# Surrogate-model predictions for possibly hypothetical materials

ML-r²SCAN+rVV10 gives P4/mmm TiAl(110) on P63/mmc WS2(0001) (remark: this method failed a lab check) a work of separation of 0.90 J/m².